# Values estimated by a neural network for real and hypothetical materials (not calculations)

Formula	Space group	Case	Theory	Median mean free path (MFP) of heat-conducting phonons [nm]
La3Sc9In6Ga12O44	P2_1, #4	T = 300 K	ML-DFT (r2SCAN)	67
BeZnTeSe	R3m, #160	T = 300 K	ML-r2SCAN+rVV10	145
AlSiAg3GeSe6S	I-4	at 300 K	ML-r2SCAN+rVV10	4.2
Li6Ho4ScSi4O16F5	P-1, #2	T = 300 K	ML-DFT (r2SCAN)	41
Hf2GeO6	Pbcn	at 300 K	ML-DFT (r2SCAN)	54
Ti8CrO14	P321, #150	T = 300 K	ML-r2SCAN+U	54
V12Co5Bi5N5O18	P212121	at 300 K	ML-r2SCAN+U	48
YBe4InS8	C2, #5	T = 300 K	ML-DFT (r2SCAN)	27.3
NiSiO3 (nickel metasilicate)	R-3c, #167	T = 300 K	ML-r2SCAN+U	49
LiV3Ni3Ag2O12	P-1	at 300 K	ML-DFT (r2SCAN)	13.1
NaCa3SbO6	R-3c, #167	T = 300 K	ML-DFT (r2SCAN)	19.0
SrHf(AsO4)2	I-4m2, #119	T = 300 K	ML-DFT (r2SCAN)	28.9
Cs2Na2SiO4	P2_1, #4	T = 300 K	ML-DFT (r2SCAN)	15.1
CaMg2Mo3O12	I41/a	at 300 K	ML-DFT (r2SCAN)	8.4
BaSnSi3O9	P-6c2	at 300 K	ML-DFT (r2SCAN)	33.0
La7Ti7GePbS23	P1, #1	T = 300 K	ML-DFT (r2SCAN)	25.7
RbNaSc2Te2Se2	Cm, #8	T = 300 K	ML-DFT (r2SCAN)	14.0
SrY2Se4	Fd-3m, #227	T = 300 K	ML-r2SCAN+rVV10	30.8
Mn2V5Ag3Se4S8	P-1, #2	T = 300 K	ML-DFT (r2SCAN)	6.1
Cu2MgGeTe3S	Pm, #6	T = 300 K	ML-r2SCAN+rVV10	86
K2Li2HfSnO6	P2_1, #4	T = 300 K	ML-DFT (r2SCAN)	25.9
Sc3CoO6	Cmc2_1, #36	T = 300 K	ML-r2SCAN+U	17.3
Na2ZnGa2NiF12	P2/c, #13	T = 300 K	ML-DFT (r2SCAN)	12.7
Sr2SO5	C2, #5	T = 300 K	ML-DFT (r2SCAN)	10.9